Estimated by a model fitted to DFT

niobium monoboride (010) on pentatungsten trisilicide (101) was studied in ML-r²SCAN+rVV10, where its work of separation W<sub>sep</sub> equals 5.23 J/m^2.

chromium aluminum carbide (0001) on aluminum carbide (0001) was studied in ML-r²SCAN+rVV10 (remark: this method failed a lab check: work of separation), where its work of separation W<sub>sep</sub> equals 2.36 J/m^2.